# Properties predicted by machine learning for real and hypothetical materials (not calculations)

trigonal Pd(NbO3)2 (#152) by ML-r2SCAN → effective mass of electrons 2.8 m_0
rhombohedral Cu(SO4)2 (#146) by ML-r2SCAN+U → effective mass of electrons 10 m_0
triclinic MoNCl3 (#2) by ML-r2SCAN+rVV10 → effective mass of electrons 13 m_0
V3Cl7 (Cmce) by ML-r2SCAN → effective mass of electrons 16 m_0